{"formula": "Y49Zr33Al18 glass", "xc": "ML-r2SCAN", "remark": "a learned potential made the glass", "formation energy per atom [eV/atom]": 0.0}
{"formula": "(ZrO2)0.63(SiO2)0.21(HfO2)0.16 glass", "xc": "ML-r2SCAN+rVV10", "remark": "a learned potential made the glass", "formation energy per atom [eV/atom]": -3.5}
{"formula": "Si57C9N16H18 glass (at.%, density 1.993 g/cm³)", "xc": "ML-r2SCAN+rVV10", "remark": "a learned potential made the glass", "formation energy per atom [eV/atom]": -0.1}
{"formula": "(BaO)0.942(Nb2O5)0.058 glass", "xc": "ML-r2SCAN+rVV10", "remark": "a learned potential made the glass", "formation energy per atom [eV/atom]": -2.9}
{"formula": "(Ga2O3)0.342(HfO2)0.376(SnO2)0.174(ZnO)0.107 glass", "xc": "ML-r2SCAN+rVV10", "remark": "a learned potential made the glass", "formation energy per atom [eV/atom]": -2.5}
{"formula": "amorphous Mo55W45 oxide", "xc": "ML-r2SCAN+rVV10", "remark": "a learned potential made the glass", "formation energy per atom [eV/atom]": -2.2}
{"formula": "(La2O3)0.379(In2O3)0.234(BaO)0.387 glass", "xc": "ML-r2SCAN+rVV10", "remark": "a learned potential made the glass", "formation energy per atom [eV/atom]": -3.0}
{"formula": "amorphous As20Ta13Te61Se6", "xc": "ML-r2SCAN+rVV10", "remark": "a learned potential made the glass", "formation energy per atom [eV/atom]": -0.1}
{"formula": "Al0.84Hf0.16O0.774N0.538 glass", "xc": "ML-r2SCAN+rVV10", "remark": "a learned potential made the glass", "formation energy per atom [eV/atom]": -2.5}
{"formula": "amorphous In66Ta28W6 oxide", "xc": "ML-r2SCAN+rVV10", "remark": "a learned potential made the glass", "formation energy per atom [eV/atom]": -2.3}
{"formula": "(B2O3)0.512(SrO)0.244(Na2O)0.114(GeO2)0.13 glass", "xc": "ML-r2SCAN+rVV10", "remark": "a learned potential made the glass", "formation energy per atom [eV/atom]": -2.6}
{"formula": "C46H54 glass (at.%, density 1.947 g/cm³)", "xc": "ML-r2SCAN+rVV10", "remark": "a learned potential made the glass", "formation energy per atom [eV/atom]": 0.1}
{"formula": "Zn0.78Sr0.22O0.12N0.587 glass", "xc": "ML-r2SCAN+rVV10", "remark": "a learned potential made the glass", "formation energy per atom [eV/atom]": -0.7}
{"formula": "amorphous Mg54Si22Zr14Zn10 oxide", "xc": "ML-r2SCAN+rVV10", "remark": "a learned potential made the glass", "formation energy per atom [eV/atom]": -3.0}
{"formula": "Ge8Sb15Te77 glass", "xc": "ML-r2SCAN+rVV10", "remark": "a learned potential made the glass", "formation energy per atom [eV/atom]": 0.1}
{"formula": "amorphous Si72Zr28 oxide", "xc": "ML-r2SCAN+rVV10", "remark": "a learned potential made the glass", "formation energy per atom [eV/atom]": -3.1}